Estimated by a model fitted to DFT

Compound & System & Method & Stabilization energy of the pair in Mo_Ga(0) + v_As(-1) → Mo_Ga–v_As(-1) [eV] \\
\hline
zinc-blende GaAs & first-neighbour pair formed by substitutional Mo on the Ga site and a vacant As site & estimated HSE06 & 1.28 \\